Machine-learning estimates, not calculations

estimated r2SCAN+rVV10 run on GeSe(100) (Pnma)/CuAlO2(01-12) (R-3m) finished: work of separation W_sep = 0.53 J/m2
estimated r2SCAN+rVV10 run on TaN(10-10) (P-62m)/K2S(110) (Fm-3m) (remark: this method failed a lab check: work of separation) finished: work of separation W_sep = 1.81 J/m2